Q: What does an ML model of a learned potential give for amorphous Al2O3–SiO2–MgO–SrO (25.8 mol% Al2O3, 50.3 mol% SiO2, 16.4 mol% MgO, 7.5 mol% SrO)?
A: The density is 2.70 g/cc.

Task: estimate the ML-r2SCAN result for amorphous Al57Ca31Ta12 oxide (remark: a learned potential made the glass).
Answer: dielectric constant κ (static) 10.9

Q: What does ML-r²SCAN+rVV10 give for amorphous Al2O3–La2O3–ZrO2 (53 mol% Al2O3, 20.9 mol% La2O3, 26.1 mol% ZrO2) (remark: a learned potential made the glass)?
A: The modulus of elasticity is 116 GPa.

Task: estimate the ML-r²SCAN, quasi-harmonic to first order result for HfTa2Co2CuInZn2 (#156).
Answer: r²SCAN orientation-averaged coefficient of linear thermal expansion at room temperature 8.8 10⁻⁶/K

Task: estimate the ML-HSE06 result for Er2CSe (#166) (remark: 4f levels left out).
Answer: predicted band gap 0.08 eV

Q: What does an ML model of the study of a defect (r²SCAN, against HSE06's band edges) give for zinc incorporated on the lithium sublattice in LiAlSi2As4 (#82) (remark: further charges may be stable)?
A: The defect formation energy at mid-gap under the most favorable growth conditions is 0.20 eV.

Q: What does ML-r²SCAN with hybrid band edges give for the 4H-SiC/Sn0.9Al0.1O1.05 interface (remark: a learned potential made the glass; this method failed a lab check)?
A: The conduction-edge offset (Sn0.9Al0.1O1.05 relative to 4H-SiC) is -1.06 eV.

Q: What does ML-r2SCAN give for CrGe2 (011) (#63)?
A: The work function Φ is 4.49 eV.

Q: What does ML-r2SCAN give for Ba2HfBe2Al2O9 (#2)?
A: The effective mass of electrons is 0.64 mₑ.

Q: What does ML-r²SCAN with HSE06 band edges give for YPt3 on ZnO(000-1) (remark: this method failed a lab check)?
A: The electron injection barrier is 0.05 eV.

Q: What does ML-r2SCAN give for Li/InAlAs2(001)?
A: The interfacial energy per unit area (γ_int) is -2.54 J m⁻².

Task: estimate the ML-HSE06 result for HfSnGeO6 (#102).
Answer: optical dielectric constant 3.99